Estimated by a model fitted to DFT

Task: estimate the ML-r2SCAN+rVV10 result for Mo₅Si₃ (110) (I4/mcm)/RbH (110) (Fm3̄m) (remark: this method failed a lab check: work of separation).
Answer: work of separation 1.17 J m⁻²

Q: What does ML-r2SCAN+rVV10 give for LaSe (100) (Fm3̄m)/BN (0001) (P6₃/mmc) (remark: this method failed a lab check: work of separation)?
A: The work of separation is 0.39 J m⁻².

Q: What does ML-r2SCAN+rVV10 give for Li₂SiO₃ (100) with a Cu (001) overlayer (remark: this method failed a lab check: a work of adhesion's change between two substrates)?
A: The work of separation is 0.52 J m⁻².

Q: What does ML-r2SCAN+rVV10 give for ThNi₂ (101̄1) (P6/mmm)/PbI₂ (0001) (P6₃mc) [4H polytype] (remark: this method failed a lab check: work of separation)?
A: The work of separation is 0.76 J m⁻².